Estimates for ideal, clean interfaces

ScSi(001) (Cmcm) with an Al(100) (Fm3̄m) overlayer; ML-r2SCAN+rVV10; ideal work of separation (W_sep) 1.79 J m-2